Neural-network predictions for real and hypothetical materials (not simulated directly):

ML-r2SCAN+rVV10 run on ML MoSi2N4 supported on NbN (100) finished: unrelaxed work of separation = 0.66 J/m²
ML-r2SCAN+rVV10 run on monolayer GaS on PtTe finished: unrelaxed work of separation = 0.26 J/m²
ML-r2SCAN+rVV10 run on monolayer SnSe2 on Pt(110) finished: unrelaxed work of separation = 2.59 J/m²
ML-r2SCAN+rVV10 run on ML TiS3 supported on Ir (111) finished: unrelaxed work of separation = 2.11 J/m²
ML-r2SCAN+rVV10 run on ML GeSe supported on Pt (100) finished: unrelaxed work of separation = 3.01 J/m²
ML-r2SCAN+rVV10 run on ML phosphorene supported on Zn (0001) finished: unrelaxed work of separation = 0.55 J/m²
ML-r2SCAN+rVV10 run on ML TiS3 supported on ZrC (100) finished: unrelaxed work of separation = 0.69 J/m²
ML-r2SCAN+rVV10 run on ML α-In2Se3 (tetrahedral In down) supported on Ag (100) finished: unrelaxed work of separation = 0.56 J/m²
ML-r2SCAN+rVV10 run on monolayer SnO on Pt(110) finished: unrelaxed work of separation = 2.98 J/m²
ML-r2SCAN+rVV10 run on ML SnSe2 supported on Ru (10-11) finished: unrelaxed work of separation = 6.02 J/m²
ML-r2SCAN+rVV10 run on monolayer ZrNCl on WSi2(110) finished: unrelaxed work of separation = 0.38 J/m²
ML-r2SCAN+rVV10 run on monolayer SnO on Td-MoTe2 finished: unrelaxed work of separation = 0.20 J/m²
ML-r2SCAN+rVV10 run on ML SnS supported on Mo (111) finished: unrelaxed work of separation = 3.86 J/m²
ML-r2SCAN+rVV10 run on monolayer GaSe on Pd(110) finished: unrelaxed work of separation = 1.24 J/m²
ML-r2SCAN+rVV10 run on ML MoSe2 supported on NiAl (110) finished: unrelaxed work of separation = 0.74 J/m²
ML-r2SCAN+rVV10 run on ML BiOBr supported on Ti (10-11) finished: unrelaxed work of separation = 2.18 J/m²
ML-r2SCAN+rVV10 run on ML MoSSe (Se side down) supported on HfTe2 finished: unrelaxed work of separation = 0.26 J/m²
ML-r2SCAN+rVV10 run on ML SnO supported on CoSi2 (111) finished: unrelaxed work of separation = 1.21 J/m²
ML-r2SCAN+rVV10 run on ML SnSe2 supported on 1T-TaS2 finished: unrelaxed work of separation = 0.25 J/m²
ML-r2SCAN+rVV10 run on ML PtSe2 supported on Os (10-10) finished: unrelaxed work of separation = 2.44 J/m²
ML-r2SCAN+rVV10 run on ML WSe2 supported on VTe2 finished: unrelaxed work of separation = 0.29 J/m²
ML-r2SCAN+rVV10 run on ML SnSe2 supported on Mg (0001) finished: unrelaxed work of separation = 6.53 J/m²
ML-r2SCAN+rVV10 run on monolayer PbI2 on PdTe2 finished: unrelaxed work of separation = 0.20 J/m²
ML-r2SCAN+rVV10 run on ML ZrNCl supported on Pd (111) finished: unrelaxed work of separation = 0.49 J/m²
ML-r2SCAN+rVV10 run on ML MoSSe (Se side down) supported on WSi2 (110) finished: unrelaxed work of separation = 0.83 J/m²
ML-r2SCAN+rVV10 run on monolayer PdS2 on VN(100) finished: unrelaxed work of separation = 0.81 J/m²
ML-r2SCAN+rVV10 run on ML BiOCl supported on AuAl2 (111) finished: unrelaxed work of separation = 0.35 J/m²
ML-r2SCAN+rVV10 run on ML α-In2Se3 (octahedral In down) supported on TiN (100) finished: unrelaxed work of separation = 1.04 J/m²
ML-r2SCAN+rVV10 run on ML ZrS3 supported on graphite finished: unrelaxed work of separation = 0.32 J/m²
ML-r2SCAN+rVV10 run on monolayer ZrNCl on MoSi2(110) finished: unrelaxed work of separation = 0.40 J/m²
ML-r2SCAN+rVV10 run on ML PbI2 supported on Os (0001) finished: unrelaxed work of separation = 0.61 J/m²
ML-r2SCAN+rVV10 run on ML WS2 supported on NbS2 finished: unrelaxed work of separation = 0.32 J/m²